Task: estimate the ML-r2SCAN result for the (11-20) rhombohedral Er-Ti-Al-Mo compound ErTi2Al2Mo3 surface (R-3).
Answer: CO adsorption energy using the regularized-restored SCAN (r²SCAN) functional -2.85 eV

Task: estimate the ML-r2SCAN+rVV10 result for amorphous As90W7Sn3 oxide (remark: a learned potential made the glass).
Answer: density 4.38 g/cc

Q: What does ML-r2SCAN+rVV10 give for rhombohedral AgRb2TlBr6 (silver rubidium thallium bromide) (R3)?
A: The average electron effective mass is 0.33 m₀.

Q: What does ML-r2SCAN+D4 give for the (01-18) rhombohedral Y2TeSe2 surface (R3m)?
A: The surface formation energy is 0.53 J m-2.

Q: What does an ML model of a learned potential give for glassy Y18.6Si17.9O63.6?
A: The density is 3.89 g/cc.

Task: estimate the ML-r2SCAN result for CaVPC2O2 (P21) (remark: without LO-TO splitting).
Answer: maximum zone-center phonon frequency (no LO-TO splitting) 1302 cm^-1

Task: estimate the ML-r2SCAN result for Au and Hf on each other's sites in Hf4AuP (P4/mcc) (charge: 0).
Answer: antisite pair formation energy (nearby sites) 2.30 eV

Task: estimate the ML-HSE06 result for monoclinic InVO2(SeO3)2 (Pm).
Answer: ε∞ 3.79

Task: estimate the ML-HSE06+D3 result for HgIn2SnAs4 (I-42m).
Answer: estimated band gap 0.00 eV

Q: What does ML-r2SCAN give for tetragonal GdTi8VNiPd3 (I4/mmm)?
A: The estimated band gap is 0.00 eV.

Q: What does ML-r2SCAN+rVV10 give for bilayer LiTe2Cl (remark: this method failed a lab check)?
A: The interlayer separation energy is 0.325 J m-2.

Task: estimate the ML-r2SCAN+rVV10 with HSE06 band edges result for the ML MoSSe (Se side down)/Ti3C2Cl2 interface (remark: this method failed a lab check).
Answer: Schottky barrier to the conduction band 1.00 eV

Task: estimate the ML-r2SCAN+rVV10 with HSE06 band edges result for Ba(110) on La2O3(0001) (A-type sesquioxide structure).
Answer: Schottky barrier to the conduction band 0.67 eV

Task: estimate the ML-r2SCAN result for monoclinic Ac4FeS3 (actinium iron sulfide) (C2/m).
Answer: E_form -1.63 eV atom⁻¹

Task: estimate the ML-r2SCAN with HSE06 band edges result for interstitial Ga in Ga3S7 (Pc) (in the growth that favours it most) (remark: further charges may be stable).
Answer: defect formation energy with EF halfway between the VBM and CBM 2.05 eV

Q: What does ML-r2SCAN+rVV10 give for a neutral O vacancy defect (v_O) in triclinic La20H20F6O4PSe12 (P-1) (μ_O at the O-rich limit)?
A: The E_form is 5.96 eV.

Task: estimate the ML-r2SCAN result for the dilute limit of Fe doping in hexagonal V (P63/mmc).
Answer: solution enthalpy referenced to the pure solute element -0.02 eV

Q: What does ML-r2SCAN with HSE06 band edges give for Ga vacancy in GaP6N11 (Cm) (remark: further charges may be stable)?
A: The trap level Et − Ev (0/1−) is 1.09 eV.

Task: estimate the ML model of a dielectric-dependent hybrid + SOC result for CaSnO3/CaSn0.5Ge0.5O3 on CaTiO3(001) (remark: this method failed a lab check).
Answer: valence band offset Ev(CaSnO3) − Ev(CaSn0.5Ge0.5O3) -0.12 eV

Task: estimate the ML-r2SCAN+rVV10 with HSE06 band edges result for monolayer WSSe (S side down) on Ta(111) (remark: this method failed a lab check).
Answer: Schottky barrier to the conduction band 0.69 eV

Task: estimate the ML-r2SCAN result for the (001) monoclinic Ag2B2Se3Te surface (C2) (from the bulk band edges).
Answer: ionization energy 5.27 eV

Q: What does ML-HSE06 give for monoclinic K2(H6SbO6)(NO3)2·2H2O (P21/c)?
A: The estimated band gap is 4.82 eV.

Q: What does ML-r2SCAN+rVV10 with HSE06 band edges give for interstitial K (K_i) in monoclinic K3BP2 (C2/c) (remark: further charges may be stable)?
A: The trap level Et − Ev (1+/0) is 2.23 eV.

Task: estimate the ML-r2SCAN with HSE06 band edges result for As on Ge's site in BeGeAs2 (I-42d) (remark: further charges may be stable).
Answer: trap level Et − Ev (0/1−) 1.20 eV